Read every value below as a machine-learned estimate of what the stated method would give, not as a calculation or measurement. Some random noise has been added.

The estimated r2SCAN functional places the segregation energy (negative when the best interface site is more stable than a site inside the semiconductor) for the Mn_i defect in the interfacial region of amorphous Ga2O3/Ge(001) (remark: an idealized interface; a learned potential made the glass) at -1.5 eV.
Entry for the Mo_i defect sitting between the C49-TiSi2 (C49) film and the SiGe(001) surface (remark: an idealized interface): estimated r2SCAN segregation energy per dopant atom = -2.6 eV.
Estimated r2SCAN predicts the segregation energy (minimum dopant energy over interface sites minus its energy within the semiconductor) for Te on a host lattice site at the interface of Ag on Ge(110) (remark: an idealized interface) to be -2.39 eV.
Entry for Mo-ended cubic perovskite-type SrMoO3(001) covered first with Cr at 1.12 monolayer coverage and then with In(101) (remark: not checked against measurements): estimated r2SCAN work of separation (relaxed, with the impurity staying on whichever surface gives the lower energy) = 2.6 J/m².
The total neutral-cluster binding energy that estimated HSE06 assigns to a complex of one vacancy and two Sb and one P on adjoining lattice sites in Si is about 4.94 eV.
The estimated r2SCAN number for the relaxed adhesion energy (work per area to split the interface, minimized over which surface keeps the impurity) of B-ended aluminium diboride-type MgB2(0001) covered first with 7.0 P atoms per square nanometre and then with Mg(0001) (remark: not checked against measurements) is 1.8 J/m².
The estimated HSE06 value of the binding energy of the added interstitial for a dopant-vacancy complex of composition B3V in germanium with Ni at an interstitial site attached (remark: all defects neutral) is about 2.4 eV.
For the 1NN complex of Cr at an interstitial site with Cu at a site normally held by Ca in fluorite CaF2, we find the estimated HSE06 binding energy (neutral pair relative to its separate neutral parts, positive if bound) to be 7.5 eV.
